Machine-learning estimates, not calculations

compound  method  remark  result
Pm-3n Nb3Sn(100) on Fm-3m Pd(110)  estimated r2SCAN+rVV10  -  work per unit area to separate the interface into two free surfaces 5.01 J/m^2
Pm-3m RbMnF3(100) on Fm-3m AgBr(110)  estimated r2SCAN+rVV10  -  work per unit area to separate the interface into two free surfaces 0.46 J/m^2
TaN(10-11) [P-6m2]/ZrCl2(0001) junction  estimated r2SCAN+rVV10  this method failed a lab check: work of separation  work per unit area to separate the interface into two free surfaces 0.49 J/m^2
Re(0001)/Sr3V2O8(0001) junction  estimated r2SCAN+rVV10  this method failed a lab check: work of separation  work per unit area to separate the interface into two free surfaces 0.95 J/m^2
Y5Si3(0001)/BaMg2Bi2(0001) junction  estimated r2SCAN+rVV10  this method failed a lab check: work of separation  work per unit area to separate the interface into two free surfaces 2.16 J/m^2
SrAg5(10-10)/ScPt3(100) junction  estimated r2SCAN+rVV10  -  work per unit area to separate the interface into two free surfaces 2.84 J/m^2
Pbca ZnSb(010) on P-1 In4Sn3O12(001)  estimated r2SCAN+rVV10  -  work per unit area to separate the interface into two free surfaces 1.03 J/m^2
Bi(01-12)/cubic CdSe(110) junction  estimated r2SCAN+rVV10  this method failed a lab check: work of separation  work per unit area to separate the interface into two free surfaces 0.32 J/m^2
Fm-3m YH2(111) on Pm-3n Cr3Si(111)  estimated r2SCAN+rVV10  -  work per unit area to separate the interface into two free surfaces 3.18 J/m^2
RuB2(100)/TiRe(100) junction  estimated r2SCAN+rVV10  -  work per unit area to separate the interface into two free surfaces 4.99 J/m^2
Th(110)/AlAs(110) junction  estimated r2SCAN+rVV10  this method failed a lab check: work of separation  work per unit area to separate the interface into two free surfaces 1.95 J/m^2
P63/mmc Nb2AlC(0001) on R-3m TlBiS2(0001)  estimated r2SCAN+rVV10  this method failed a lab check: work of separation  work per unit area to separate the interface into two free surfaces 1.07 J/m^2
HoMg(100)/SrO(100) junction  estimated r2SCAN+rVV10  this method failed a lab check: work of separation  work per unit area to separate the interface into two free surfaces 1.81 J/m^2
Si-terminated A15-type Mo3Si(110) with a CoAl(110) overlayer  estimated r2SCAN+rVV10  this method has passed no lab check, and failed one on pairs that react  reversible work per unit area to separate the interface into two free surfaces 3.75 J/m^2
ThRh3(111)/AgGaSe2(103) junction  estimated r2SCAN+rVV10  this method failed a lab check: work of separation  work per unit area to separate the interface into two free surfaces 2.49 J/m^2
IrO2(100)/CaTiO3(001) junction  estimated r2SCAN+rVV10  this method failed a lab check: work of separation  work per unit area to separate the interface into two free surfaces 2.43 J/m^2